Learned estimates of DFT results for possibly hypothetical materials.

Q: What does ML-r2SCAN and HSE06 give for tetragonal CaCsO4P (#82)?
A: The static k value is 7.

Q: What does ML-r2SCAN and r2SCAN+rVV10 give for LiMnO4·3H2O (P63mc)?
A: The static k value is 5.9.

Q: What does ML-r2SCAN+U and HSE06 give for orthorhombic HfNb2O7 (#46)?
A: The static k value is 41.

Task: estimate the ML-HSEsol result for Al4SnS8 (R3m).
Answer: static k value 11

Task: estimate the ML-r2SCAN and r2SCAN+rVV10 result for monoclinic Bi3CdK2Li15O7Sn (#5).
Answer: static k value 12

Q: What does ML-r2SCAN+U and HSE06 give for TlFeCO4 (P4/nmm)?
A: The static k value is 17.

Task: estimate the ML-r2SCAN+U and HSE06 result for rhombohedral Al3Li3MnO7 (#160).
Answer: static k value 11

Q: What does ML-r²SCAN give for tetragonal GeHg2N4Sn (#82)?
A: The static k value is 23.

Task: estimate the ML-r²SCAN result for orthorhombic BrNO3 (#19).
Answer: static k value 11

Q: What does ML-r2SCAN+U, with HSE06's ε∞ give for triclinic FeO6SbScSr (#1)?
A: The static k value is 15.

Q: What does ML-r²SCAN give for tetragonal AgBi4F13 (#82)?
A: The static k value is 29.

Q: What does ML-r2SCAN and HSE06 give for monoclinic Ag8Ga7InO16 (#12)?
A: The static k value is 10.

Task: estimate the ML-r2SCAN+rVV10 result for triclinic Ba15Ge7STe7 (#1).
Answer: static k value 17

Task: estimate the ML-r2SCAN and r2SCAN+rVV10 result for tetragonal BaCaMg3Se7Zr (#84).
Answer: static k value 19

Q: What does ML-r2SCAN+U, with HSE06's ε∞ give for rhombohedral CaFe4Na6O24P6Sr (#148)?
A: The static k value is 12.

Q: What does ML-r2SCAN and r2SCAN+rVV10 give for monoclinic Ga2RaSe6Si (#15)?
A: The static k value is 11.

Q: What does ML-r2SCAN+U and HSE06 give for monoclinic O12Pb5 (#5)?
A: The static k value is 17.

Task: estimate the ML-r2SCAN and r2SCAN+rVV10 result for triclinic Bi4Br20Cs7I (#2).
Answer: static k value 10

Q: What does ML-r2SCAN+D4 give for BaSr3H4Cl4O4 (P63/mmc)?
A: The static k value is 8.

Task: estimate the ML-r²SCAN result for monoclinic BeO6P2 (#15).
Answer: static k value 5.0

Q: What does ML-r²SCAN give for triclinic Al6Mg5O14 (#2)?
A: The static k value is 10.

Task: estimate the ML-r²SCAN result for orthorhombic F6O4STe2 (#19).
Answer: static k value 8

Task: estimate the ML-HSE result for monoclinic Al2Be2N4Sr (#9).
Answer: static k value 12

Q: What does ML-r²SCAN give for triclinic HfO16Ti7 (#1)?
A: The static k value is 48.

Q: What does ML-r2SCANh give for monoclinic CuGaO8RbSb2 (#6)?
A: The static k value is 10.

Q: What does ML-r2SCAN and PBEsol+U give for monoclinic CeO12Sr6Ti (#13)?
A: The static k value is 18.

Q: What does ML-r²SCAN give for monoclinic InO5PPb (#5)?
A: The static k value is 22.

Q: What does ML-r2SCAN+U and HSE06 give for monoclinic Cu8K4MnO9Tc (#12)?
A: The static k value is 8.

Q: What does ML-r2SCAN+U+rVV10 and HSE06 give for monoclinic O4PdTe (#14)?
A: The static k value is 12.

Task: estimate the ML-HSE result for orthorhombic AlCaLaO4 (#19).
Answer: static k value 18

Q: What does ML-r2SCAN and r2SCAN+rVV10 give for In12H10C8O13 (P-1)?
A: The static k value is 14.

Task: estimate the ML-r2SCAN and r2SCAN+rVV10 result for NaLiBi2Se4 (R-3m).
Answer: static k value 59